Estimates, from a fitted model

Table. ML-estimated enthalpy of formation [eV/atom].
Cl$_5$Ge$_3$ is -0.86
Sr$_3$Co$_2$H$_{16}$S$_3$O$_{22}$ is -1.60
KMg$_4$SbO$_7$ (No. 186) is -2.63
CsBrO$_2$ (No. 44) is -0.84
BaS$_2$O$_5$ is -2.03
CoRh$_2$ is 0.02
PdCrNbO$_6$ is -1.94
Gd$_3$Ta$_3$SnO$_{13}$ is -3.29